Surrogate-model predictions

orthorhombic PdGe (011) on a cubic Ge (100) substrate by estimated r²SCAN+rVV10 (remark: this method failed a lab check: work of separation) → work of separation 1.5 J m⁻²
cubic SrTiO3 (100) on an orthorhombic La3TaO7 (001) substrate by estimated r²SCAN+rVV10 → work of separation 1.9 J m⁻²
orthorhombic PtSi (101) on a hexagonal YbSi2 (11-20) substrate by estimated r²SCAN+rVV10 → work of separation 2.2 J m⁻²
cubic Th (100) on a trigonal Nd2O2S (0001) substrate by estimated r²SCAN+rVV10 (remark: this method failed a lab check: work of separation) → work of separation 1.5 J m⁻²
hexagonal Nb2GaC (0001) on a tetragonal Zr5Te4 (100) substrate by estimated r²SCAN+rVV10 → work of separation 2 J m⁻²
tetragonal In (001) on a monoclinic Ga2O3 (100) substrate by estimated r²SCAN+rVV10 (remark: this method failed a lab check: work of separation) → work of separation 0.5 J m⁻²
rhombohedral Ni3Se2 (10-11) on a hexagonal AuSn (10-10) substrate by estimated r²SCAN+rVV10 → work of separation 1 J m⁻²
tetragonal TiAl (110) on a cubic Mg2Sn (110) substrate by estimated r²SCAN+rVV10 (remark: this method failed a lab check: work of separation) → work of separation 1.6 J m⁻²
I4/mcm Hf2Ge(211) on Im-3m W(110) by estimated r²SCAN+rVV10 → work of separation 4.9 J m⁻²
tetragonal Pd4S (110) on an orthorhombic P (010) substrate by estimated r²SCAN+rVV10 (remark: this method failed a lab check: work of separation) → work of separation 2.4 J m⁻²
cubic ScB12 (110) on a tetragonal V8N (100) substrate by estimated r²SCAN+rVV10 → work of separation 6 J m⁻²
Pnna GeAsSe(001) on P4/nmm Ba2OTe(001) by estimated r²SCAN+rVV10 → work of separation 0.4 J m⁻²
Pnma TiB(001) on P6/mmm LaGa2(0001) by estimated r²SCAN+rVV10 → work of separation 3.1 J m⁻²
hexagonal MoN (10-11) on a cubic Au (100) substrate by estimated r²SCAN+rVV10 → work of separation 2.5 J m⁻²
orthorhombic YSi (001) on a cubic CoAl (100) substrate by estimated r²SCAN+rVV10 → work of separation 4.2 J m⁻²
cubic Rh (100) on a tetragonal InGaSb2 (001) [zincblende (100)] substrate by estimated r²SCAN+rVV10 (remark: this method failed a lab check: work of separation) → work of separation 3.4 J m⁻²
tetragonal SrGa4 (103) on a tetragonal WB (112) substrate by estimated r²SCAN+rVV10 → work of separation 2.3 J m⁻²
hexagonal NbSe2 (0001) on a tetragonal Ba2TiSi2O8 (110) substrate by estimated r²SCAN+rVV10 (remark: this method failed a lab check: work of separation) → work of separation 0.6 J m⁻²
rock salt-type ZrN (001)/Cd (0001) interface by estimated r²SCAN+rVV10 (remark: this method has passed no lab check, and failed one on pairs that react) → work of separation 1.3 J m⁻²
hexagonal RhTe (10-10) on a cubic NaBr (100) substrate by estimated r²SCAN+rVV10 (remark: this method failed a lab check: work of separation) → work of separation 0.2 J m⁻²
cubic Au (100) on a cubic Nb (111) substrate by estimated r²SCAN+rVV10 → work of separation 3.8 J m⁻²
orthorhombic Ag3Sn (001) on an orthorhombic TlF3 (010) substrate by estimated r²SCAN+rVV10 (remark: this method failed a lab check: work of separation) → work of separation 2.3 J m⁻²
cubic InP (100) on a cubic GaAs (110) substrate by estimated r²SCAN+rVV10 → work of separation 1.4 J m⁻²
Ti-ended aluminium diboride-type TiB2 (0001)/Ca (111) interface by estimated r²SCAN+rVV10 (remark: this method has passed no lab check, and failed one on pairs that react) → work of separation 2.2 J m⁻²